Approximate values: calculated results with some random noise added.

Based on approximate DFT-HSE06, the migration energy in the (0 0 1) plane for Fe diffusing interstitially in YOF (R-3m, rhombohedral, singly positive, unpaired electrons: 3) is estimated at about 2.67 eV.
Question: For Ti diffusing interstitially in SiC (F-43m, 3C, net charge +4), what is the 3D migration barrier in approximate DFT-r2SCAN? Answer: about 3.2 eV.
In the approximate DFT-HSE06 description of Cr diffusing interstitially in SiO2 (P3_221, α-quartz, doubly positive, unpaired electrons: 4), the migration energy along [0 0 1] is 0.35 eV.
Note that the approximate DFT-HSE06 3D migration barrier for N diffusing interstitially in ZnS (F-43m, zinc-blende, singly positive, unpaired electrons: 2) (remark: If the spin changes on the way, to 0 unpaired electrons, the barrier in r2SCAN could be as low as 1.32 eV; If the spin changes on the way, to 0 unpaired electrons, the barrier in HSE06 could be as low as 1.35 eV; In r2SCAN, in the smaller cell, this record's own spin lies at only 1.59 eV at the highest saddle of the path with 0 unpaired electrons) is 2.0 eV.
Going by approximate DFT-r2SCAN, the migration energy in the (0 0 1) plane for C migration by the interstitial mechanism in Co (P63/mmc, hcp) should be about 1.41 eV.
For Zn diffusing interstitially in SiC (P6_3mc, 4H, net charge 0), the migration energy in the (0 0 1) plane expected from approximate DFT-HSE06 is about 1.34 eV.
For reference, the approximate DFT-r2SCAN migration energy in the (0 0 1) plane for Ta migration by the interstitial mechanism in WS2 (P63/mmc, bulk 2H, charge 0, unpaired electrons: 5) (remark: If the spin changes on the way, to 1 unpaired electrons, the barrier in r2SCAN could be as low as 1.19 eV; If the spin changes on the way, to 1 unpaired electrons, the barrier in HSE06 could be as low as 1.63 eV; If the spin changes on the way, to 3 unpaired electrons, the barrier in r2SCAN could be as low as 1.25 eV; If the spin changes on the way, to 3 unpaired electrons, the barrier in HSE06 could be as low as 1.65 eV) is about 1.78 eV.
In approximate DFT-r2SCAN, the migration energy in the (0 0 1) plane associated with Co diffusing interstitially in WSe2 (P6_3/mmc, bulk 2H, net charge 0, unpaired electrons: 1) (remark: At the lowest form or the saddle a carrier is only weakly bound, and spreads over much of the supercell) is about 1.1 eV.
The approximate DFT-HSE06 value of the migration energy along [0 1 0] for Hf diffusing interstitially in InGaZnO4 (P2/m, ordered crystalline, net charge +4) (remark: In r2SCAN a form with the displaced host atom further from the guest, or the host further rearranged, lies up to 0.9 eV below the lowest compact form) is about 1.35 eV.
With approximate DFT-HSE06, the 3D migration barrier for Ag diffusing interstitially in GaP (F-43m, zinc-blende, singly positive) is 0.22 eV.
